Surrogate-model predictions

Formula, Symmetry, System, Functional, Remark, Result
4H-SiC, P63mc, Sc on C's site next to Ti on Si's site, ML-HSE06, shallow levels aren't counted, transition level above valence band (0/-1) 1.82 eV
zinc-blende ZnS, -, C atom at an interstitial site beside Al in place of one Zn atom, ML-estimated HSE06, -, neutral-state association energy 1.9 eV
germanium, -, complex of Mn on the Ge sublattice and Si at a site normally held by Ge at nearest-neighbour separation, surrogate HSE06, -, binding energy (positive if they attract) (Mn_Ge(+1) + Si_Ge(0) → Mn_Ge–Si_Ge(+1)) -0.01 eV
rutile SnO2, -, Te on O's site next to Ti on Sn's site, ML-predicted HSE06, -, equilibrium binding energy at mid-gap 0.47 eV
diamond, -, nearest-neighbour pair of a single Fe interstitial and Cl at an interstitial site, estimated HSE06, -, neutral-state association energy 2.3 eV
zinc-blende BAs, -, C on B's site next to Sc on B's site, ML-predicted HSE06, -, "energy lowering upon pairing, C_B(0) + Sc_B(0) → C_B–Sc_B(0) 0.34 eV"
AlN, P63mc, "Ta_Al–V_Al pair with charge -2, wurtzite", surrogate HSE06, -, migration barrier 2.74 eV
tetragonal SrTiO3, -, Sc_Ti-Cl_i pair, ML-predicted HSE06, shallow levels aren't counted, energy of the +1/0 transition above the valence band top 0.5 eV
InGaZnO4, P2/m, "I in interstitial configuration in charge state -1, ordered crystalline", ML-predicted r2SCAN, -, activation energy for migration 0.93 eV
zinc-blende ZnSe, -, interstitial Cr beside a Ca atom occupying a Zn site, surrogate HSE06, -, neutral-state association energy 0.17 eV
MgO, -, "interstitial Cr carrying total charge +2, rock-salt", estimated HSE06, -, rate-limiting migration barrier 0.69 eV
α-Al2O3, -, N_int(-1), ML-estimated HSE06, -, diffusion barrier 2.09 eV
HfO2, -, "-3 state of Fe_Hf with a neighbouring V_Hf, polar orthorhombic", ML-estimated HSE06, -, diffusion barrier 2.82 eV
β-Ga2O3, -, Nb on Ga's site next to Sr on Ga's site, surrogate HSE06, shallow levels aren't counted, E(+1/0) − E_VBM 3.3 eV
h-BN, P63/mmc, complex of I substituting for N and Mo substituting for B, ML-estimated HSE06, -, energy released by the reaction I_N(0) + Mo_B(-1) → I_N–Mo_B(-1) 2.02 eV
α-quartz SiO2, -, interstitial Cu directly beside the Cu_i defect, ML-HSE06, -, E_B (neutral) 3.8 eV
wurtzite GaN, -, extra Ga atom between lattice sites and the Li interstitial side by side, ML-estimated HSE06, -, complex binding energy for total charge +2 -0.11 eV
zinc-blende GaP, -, S on P's site next to Ti on Ga's site, ML-predicted HSE06, shallow levels aren't counted, +2/+1 charge-state transition energy above the VBM 0.32 eV
orthorhombic YF3, -, Ni_i^+1, surrogate r2SCAN, -, kinetic barrier to long-range diffusion 1.24 eV
La2O3, -, "interstitial Ta atoms with charge +5, hexagonal", ML-estimated r2SCAN, -, hopping barrier for long-range diffusion 1.79 eV
β-Si3N4, -, S on N moving with a neighbouring V_N [0], surrogate r2SCAN, -, hopping barrier for long-range diffusion 5.1 eV
rhombohedral lanthanum aluminum oxide, R-3c, defect pair of Al-site Cu and a vanadium interstitial defect, ML-predicted HSE, -, binding energy (positive if they attract) (between neutral defects) 5.29 eV
cubic GaAs, -, interstitial Co atom and Hf at a site normally held by Ga on neighbouring sites, ML-estimated HSE06, -, reaction energy gain for Hf_Ga(+1) + Co_i(+1) → Hf_Ga–Co_i(+2) -0.25 eV
TiO2, P42/mnm, "interstitial Mo diffusion, rutile, charge +6", surrogate r2SCAN, -, hopping barrier for long-range diffusion 1.24 eV